a rhombohedral Bi4Se3(0001)/orthorhombic LaScO3(100) stack was studied in ML-r2SCAN+rVV10, where its shortest distance across equals 2.93 Å.
Within ML-r2SCAN+rVV10, a tetragonal MoO2(100)/M'-GdTaO4(001) stack is found to have a shortest distance across of 1.91 Å.
a monoclinic Ta2O5(100)/trigonal SiTe2(0001) stack was studied in ML-r2SCAN+rVV10, where its shortest distance across equals 3.18 Å.
a tetragonal W2B(101)/cubic TiN(100) stack was studied in ML-r2SCAN+rVV10, where its shortest distance across equals 2.08 Å.
Within ML-r2SCAN+rVV10, P63/mmc Li3P(0001) on P-3m1 Pd3P2S8(0001), fit 2 is found to have a shortest distance across of 2.39 Å.
Within ML-r2SCAN+rVV10, a monoclinic La2Si2O7(011)/orthorhombic Ca3SiO(001) stack is found to have a shortest distance across of 2.30 Å.
Within ML-r2SCAN+rVV10, a rock-salt TbAs(100)/hexagonal Nb2GaC(0001) stack is found to have a shortest distance across of 2.63 Å.
a hexagonal Hf5Ge3(0001)/tetragonal Sr4P2O(001) stack was studied in ML-r2SCAN+rVV10, where its shortest distance across equals 2.63 Å.
Within ML-r2SCAN+rVV10, a hexagonal BeO(11-20)/hexagonal Ti2InN(0001) stack is found to have a shortest distance across of 2.09 Å.
Within ML-r2SCAN+rVV10, a cubic InSb(100)/monoclinic Ga4GeO8(001) stack is found to have a shortest distance across of 2.16 Å.
Within ML-r2SCAN+rVV10, a hexagonal BaAgSb(10-10)/rhombohedral KErTe2(10-14) stack is found to have a shortest distance across of 2.81 Å.
a cubic K2O(111)/cubic InP(110) stack was studied in ML-r2SCAN+rVV10, where its shortest distance across equals 3.23 Å.
Within ML-r2SCAN+rVV10, a cubic Co2MnSi(110)/cubic CoAl2O4(110) stack, fit 2 is found to have a shortest distance across of 1.85 Å.
Within ML-r2SCAN+rVV10, a hexagonal Hf3Al3C5(0001)/SiO2(001) (I-42d) stack is found to have a shortest distance across of 1.76 Å.
Within ML-r2SCAN+rVV10, Fm-3m Mg2Ge(110) on P63/mmc WS2(0001) is found to have a shortest distance across of 2.80 Å.
Pa-3 RuSe2(100) on P4/nmm HfSiS(001) was studied in ML-r2SCAN+rVV10, where its shortest distance across equals 2.66 Å.
a hcp Er(0001)/C49 ZrSi2(021) stack was studied in ML-r2SCAN+rVV10, where its shortest distance across equals 2.73 Å.
Within ML-r2SCAN+rVV10, a monoclinic ScNbO4(010)/antifluorite Mg2Si(111) stack is found to have a shortest distance across of 2.01 Å.
Within ML-r2SCAN+rVV10, a β-Ta2N(10-10)/TiO2(100) (P4_2/mnm) stack is found to have a shortest distance across of 1.97 Å.
Within ML-r2SCAN+rVV10, a cubic YNiBi(110)/cubic CoSi(110) stack is found to have a shortest distance across of 2.31 Å.
a pyrochlore Gd2Ti2O7(100)/SiO2(001) (P4_12_12) stack was studied in ML-r2SCAN+rVV10, where its shortest distance across equals 1.61 Å.
an orthorhombic Ca2Ge(100)/cubic ScAuSn(110) stack was studied in ML-r2SCAN+rVV10, where its shortest distance across equals 2.72 Å.
Within ML-r2SCAN+rVV10, a cubic TiIr3(110)/monoclinic SrBi2O4(100) stack is found to have a shortest distance across of 1.92 Å.
Within ML-r2SCAN+rVV10, a cubic Na2S(111)/rhombohedral BaSnF6(01-12) stack is found to have a shortest distance across of 2.21 Å.